Formula & Theory & Remark & Work of separation [J/m²] \\
\hline
CuTe$_{2}$Cl bilayer & ML-r2SCAN+rVV10 & this method failed a lab check & 0.329 \\